Estimates, from a fitted model

Similarly, the ML-estimated static dielectric constant ε_s of MnKH3 is 6.9.

Likewise, Rb0.9K0.1NdS3 possesses an ML-estimated band gap of 2.46 eV.

The ML-estimated static dielectric constant of Sr5Ta2.27Nb1.73O15 is on the order of 33.6.

The accepted ML-estimated shear modulus μ of Al0.06Mn0.94 is 64 GPa.

It is known that SnAgCs2Se4 has an ML-estimated band gap of 1.8 eV.

Product: Cs2CeP2S7
ML-estimated band gap energy: 2.45 electronvolts

Recall that the ML-estimated band gap of Se0.8Te0.2 is 1.47 eV.

Ga6Zr5La4's ML-estimated bulk modulus is 118 GPa.

Caption: Al0.72In0.08Co6.32W0.88 (Pm-3m) unit cell. ML-estimated elastic stiffness constant C11: 265 gigapascals.

<!-- AlSe2F4 ML-estimated volume per atom: 15.9 Å³ -->

Datasheet — Os0.51Ru0.49
ML-estimated elastic modulus ........ 644 gigapascals

The ML-estimated Young's modulus of V7Co6 equals 191 GPa.